Estimated by a model fitted to DFT

crystal, space group, case, method, remark, result
monoclinic HfO2, P21/c, Hf at a site normally held by O as a nearest neighbour of the Y-on-Hf substitution, ML-predicted HSE06, shallow levels aren't counted, ε(+1/0) − E_V 3.88 eV
α-Al2O3, -, substitutional Ba on the Al site as a nearest neighbour of substitutional C on the Al site, surrogate HSE06, -, binding energy at E_F = the valence band's top 0.35 eV